Na6H5I (space group C2/m)
functional: ML-r2SCAN shifted to the HSE06 gap
real refractive index (589 nm): 1.76